Estimates, from a fitted model

Table. ML-estimated heat of formation [eV/atom].
calcium tin fluoride CaSnF$_{6}$ = -3.30
ZrBr4 = -1.58
NiPd$_{2}$ intermetallic = -0.04
AgI$_{4}$Sb = -0.30
CuS$_{3}$Te = -0.12
KNbTe3 = -0.69
bismuth neodymium sulfide BiNdS = -1.56
Ca$_{3}$Pd$_{4}$ intermetallic = -0.68
silver hexafluoroaluminate (C2/c) = -2.23
Sr8La2CuSe6S6 = -2.18
molybdenum tetrabromide (P2/c) = -0.68
sodium telluride NaTe$_{2}$ (I-42d) = -0.50
copper bismuth oxide Cu$_{1.86}$Bi$_{0.14}$O (Pn-3m) = -0.59
SrSnN2 = -0.57
barium iron bismuth oxide BaFe$_{2}$Bi$_{6}$O$_{13}$ = -1.56
GaH$_{2}$NaO$_{5}$Si = -2.19
KH$_{3}$PC$_{2}$N$_{3}$O$_{4}$ = -1.10
iron tungsten oxide Fe$_{2}$W$_{4}$O$_{15}$ = -2.04
Be$_{3}$O$_{14}$Se$_{3}$Te = -1.50
MnFe$_{2}$ intermetallic = -0.02
thallium(III) bromide = -0.58
F$_{2}$Fe$_{2}$O$_{4}$Si = -2.44
calcium niobium oxide Ca$_{3}$Nb$_{6}$O$_{11}$ = -2.85
HfCu intermetallic (Cmcm) = -0.19